{"formula": "Ir2AsP2", "sg": "#12", "xc": "ML-HSE06", "predicted band gap [eV]": 0.00}
{"formula": "PbCdPt2", "sg": "#63", "xc": "ML-r²SCAN", "remark": "without LO-TO splitting", "highest zone-center phonon [cm⁻¹]": 174}
{"formula": "Gd2AgSi3", "sg": "Imm2", "xc": "ML-r2SCAN+rVV10", "formation energy [eV per atom]": -0.67}
{"formula": "amorphous Mo–Ti–Y (71 at.% Mo, 15 at.% Ti and 14 at.% Y)", "xc": "ML-r²SCAN", "remark": "a learned potential made the glass", "density [g/cm³]": 8.07}
{"formula": "(10-2)-oriented Ni5InTe2 surface", "sg": "#10", "xc": "ML-r2SCAN+rVV10", "work function [eV]": 4.41}
{"formula": "Sr6Bi6S17", "sg": "P21212", "xc": "ML-r²SCAN", "hole mass [m_e]": 2.22}
{"formula": "ScAsO3", "sg": "#160", "xc": "ML-r2SCAN+rVV10", "bulk modulus [GPa]": 93}
{"formula": "Mn4CO4(TeO3)Cl2", "sg": "P3m1", "xc": "ML-r2SCAN+U+rVV10 and HSE06", "static dielectric constant": 8.5}
{"formula": "Zr2Sc3Ta5B15", "sg": "Amm2", "case": "(100) surface", "xc": "ML-r²SCAN", "work function [eV]": 3.79}
{"formula": "CsRbCa2Bi2", "sg": "P4mm", "case": "Bi vacancy", "xc": "ML-DD-RSH-CAM", "remark": "further charges may be stable", "transition level above valence band (0/-1) [eV]": 2.16}
{"formula": "PtNi2S6", "sg": "#12", "xc": "ML-HSE06", "predicted band gap [eV]": 0.53}
{"formula": "amorphous Al-Si-O-N (cation ratio Al:Si = 55:45, N/(N+O) = 0.39)", "xc": "ML-r²SCAN", "remark": "a learned potential made the glass", "formation energy [eV/atom]": -2.23}